Machine-learning estimates, not calculations

crystal; functional; work of separation [J/m2]
P-4m2 AlInAs2(112) [zincblende (110)] on Fd-3m MgAl2O4(100); ML-predicted r2SCAN+rVV10; 1.9